{"compound": "two-layer CrP2S7 slab", "method": "ML-r2SCAN+rVV10", "remark": "this method failed a lab check", "separation energy per unit area [J m⁻²]": 0.222}
{"compound": "(Li,Zr)Ox-inserted amorphous SiO2/HfO2 (inserted cations: 50% Li, 50% Zr)", "method": "ML-r2SCAN meta-GGA", "remark": "a learned potential made the glass; this method failed a lab check; the HfO2 is largely crystalline", "Vth shift [V]": -0.561}
{"compound": "LaZnCuGe5As2", "space_group": "P-3m1", "method": "ML-r2SCAN meta-GGA", "estimated energy gap [eV]": 0.00}
{"compound": "MgMn6Al10Cu4", "space_group": "P3", "method": "ML-r2SCAN meta-GGA", "plasma energy ħω_p [eV]": 2.83}
{"compound": "Sn", "space_group": "P6_3/mmc", "system": "Sb at infinite dilution", "method": "ML-r2SCAN meta-GGA", "heat of solution ΔH_sol from the pure element [eV]": 0.19}
{"compound": "junction between AlAs1−xPx (x = 0.6875) and GaAs, pseudomorphic on GaAs(001)", "method": "ML-HSE06 with spin–orbit coupling", "remark": "this method failed a lab check", "barrier height for holes going from the first layer to the second layer [eV]": -0.80}
{"compound": "amorphous Zr42B41Si7Ge10", "method": "ML-r2SCAN meta-GGA", "remark": "a learned potential made the glass", "energy of formation ΔEf [eV/atom]": -0.52}
{"compound": "barium manganese vanadium oxide BaMn2V2O8", "space_group": "I4_1/acd", "method": "ML-r2SCAN+U", "compression modulus [GPa]": 88}